Properties predicted by machine learning (not first-principles results):

With ML-r2SCAN, quasi-harmonic to first order, we obtain for MgNb2Rh3Bi3 [Cc] a mean linear thermal expansion coefficient at 300 K from r2SCAN of 8.2 ×10⁻⁶ K⁻¹.
With ML-r2SCAN, quasi-harmonic to first order, we obtain for intermetallic La2Y4CuHg [Cmmm, orthorhombic] a mean linear thermal expansion coefficient at 300 K from r2SCAN of 11.7 ×10⁻⁶ K⁻¹.
Calculations on hafnium scandium silicide (Hf3Sc2Si4) [P41212, tetragonal] with ML-r2SCAN, quasi-harmonic to first order yield a mean linear thermal expansion coefficient at 300 K from r2SCAN of 8.2 ×10⁻⁶ K⁻¹.
With ML-r2SCAN, quasi-harmonic to first order, we obtain for intermetallic BaMg2 [Fd-3m, cubic] a mean linear thermal expansion coefficient at 300 K from r2SCAN of 21.3 ×10⁻⁶ K⁻¹.
Calculations on BOTi2 [Cmmm, orthorhombic] with ML-r2SCAN meta-GGA yield an average linear thermal expansion coefficient at 300 K of 7.0 ×10⁻⁶ K⁻¹.
With ML-r2SCAN meta-GGA, we obtain for magnesium phosphide (MgP3) [Im-3, cubic] an average linear thermal expansion coefficient at 300 K of 9.0 ×10⁻⁶ K⁻¹.
Calculations on ordered BeSe0.75S0.25 [P213, cubic] with ML-r2SCAN meta-GGA yield an average linear thermal expansion coefficient at 300 K of 7.6 ×10⁻⁶ K⁻¹.
Calculations on MoSSb2 [P21/m, monoclinic] with ML-r2SCAN meta-GGA yield an average linear thermal expansion coefficient at 300 K of 10.5 ×10⁻⁶ K⁻¹.
Calculations on AlBaNaO6W [P1, triclinic] with ML-r2SCAN, quasi-harmonic to first order yield a mean linear thermal expansion coefficient at 300 K from r2SCAN of 12.0 ×10⁻⁶ K⁻¹.
Calculations on Cl2HgO5Si2Sr2 [C2/c, monoclinic] with ML-r2SCAN meta-GGA yield an average linear thermal expansion coefficient at 300 K of 14.5 ×10⁻⁶ K⁻¹.
With ML-r2SCAN, quasi-harmonic to first order, we obtain for zirconium nitride (Zr3N4) [R-3m, rhombohedral] a mean linear thermal expansion coefficient at 300 K from r2SCAN of 9.4 ×10⁻⁶ K⁻¹.
Calculations on intermetallic KYPt7 [R-3m, rhombohedral] with ML-r2SCAN meta-GGA yield an average linear thermal expansion coefficient at 300 K of 10.3 ×10⁻⁶ K⁻¹.
Calculations on rubidium potassium oxide (RbK5O3) [C2/m, monoclinic] with ML-r2SCAN+U yield an average linear thermal expansion coefficient at 300 K of 28.7 ×10⁻⁶ K⁻¹.
Calculations on γ-Mg2O4Si with ML-r2SCAN, quasi-harmonic to first order yield a mean linear thermal expansion coefficient at 300 K from r2SCAN of 6.7 ×10⁻⁶ K⁻¹.
Calculations on TmScNb4O13 [P321] with ML-r2SCAN meta-GGA yield an average linear thermal expansion coefficient at 300 K of 6.7 ×10⁻⁶ K⁻¹.
With ML-r2SCAN, quasi-harmonic to first order, we obtain for calcium tin oxide (Ca2SnO4) [Pbam, orthorhombic] a mean linear thermal expansion coefficient at 300 K from r2SCAN of 9.6 ×10⁻⁶ K⁻¹.
With ML-r2SCAN, quasi-harmonic to first order, we obtain for nickel ruthenium boride (NiRu3B2) [P6/mmm, hexagonal] a mean linear thermal expansion coefficient at 300 K from r2SCAN of 7.8 ×10⁻⁶ K⁻¹.
With ML-r2SCAN, quasi-harmonic to first order, we obtain for titanium gallium antimonide (Ti5GaSb2) [I4/mcm, tetragonal] a mean linear thermal expansion coefficient at 300 K from r2SCAN of 9.7 ×10⁻⁶ K⁻¹.
Calculations on TlFe2Cu3Te2O13 [P42nm] with ML-r2SCAN+U yield an average linear thermal expansion coefficient at 300 K of 7.3 ×10⁻⁶ K⁻¹.
With ML-r2SCAN meta-GGA, we obtain for Ca4La2CuPd3 [P-42m] an average linear thermal expansion coefficient at 300 K of 14.9 ×10⁻⁶ K⁻¹.
Calculations on Ni10Pd5Pt4Rh5 [I-42m] with ML-r2SCAN, quasi-harmonic to first order yield a mean linear thermal expansion coefficient at 300 K from r2SCAN of 10.7 ×10⁻⁶ K⁻¹.
With ML-r2SCAN meta-GGA, we obtain for C11H16O5 [P-1] an average linear thermal expansion coefficient at 300 K of 24.1 ×10⁻⁶ K⁻¹.
With ML-r2SCAN, quasi-harmonic to first order, we obtain for intermetallic ScCoNi [Imma, orthorhombic] a mean linear thermal expansion coefficient at 300 K from r2SCAN of 11.3 ×10⁻⁶ K⁻¹.
With ML-r2SCAN, quasi-harmonic to first order, we obtain for rubidium titanium phosphide (Rb2TiP2) [Ibam, orthorhombic] a mean linear thermal expansion coefficient at 300 K from r2SCAN of 19.5 ×10⁻⁶ K⁻¹.
Calculations on indium yttrium nitride (InYN2) [Pmc21, orthorhombic] with ML-r2SCAN meta-GGA yield an average linear thermal expansion coefficient at 300 K of 4.2 ×10⁻⁶ K⁻¹.
With ML-r2SCAN meta-GGA, we obtain for copper magnesium oxide (Cu2MgO4) [I41/a, tetragonal] an average linear thermal expansion coefficient at 300 K of 10.4 ×10⁻⁶ K⁻¹.
With ML-r2SCAN, quasi-harmonic to first order, we obtain for Fe3Ge5Ir2Pd4Y12 [R3, rhombohedral] a mean linear thermal expansion coefficient at 300 K from r2SCAN of 10.7 ×10⁻⁶ K⁻¹.
With ML-r2SCAN meta-GGA, we obtain for Ba3GeN [Pm-3m, cubic] an average linear thermal expansion coefficient at 300 K of 15.7 ×10⁻⁶ K⁻¹.
With ML-r2SCAN, quasi-harmonic to first order, we obtain for intermetallic NbWCo4 [F-43m, cubic] a mean linear thermal expansion coefficient at 300 K from r2SCAN of 7.6 ×10⁻⁶ K⁻¹.
With ML-r2SCAN, quasi-harmonic to first order, we obtain for Sc2PtSi [Amm2] a mean linear thermal expansion coefficient at 300 K from r2SCAN of 10.5 ×10⁻⁶ K⁻¹.
With ML-r2SCAN, quasi-harmonic to first order, we obtain for aluminum vanadium indium telluride (AlV6InTe2) [Fm-3m, cubic] a mean linear thermal expansion coefficient at 300 K from r2SCAN of 10.8 ×10⁻⁶ K⁻¹.
Calculations on Ti2C [Fd-3m] with ML-r2SCAN, quasi-harmonic to first order yield a mean linear thermal expansion coefficient at 300 K from r2SCAN of 4.8 ×10⁻⁶ K⁻¹.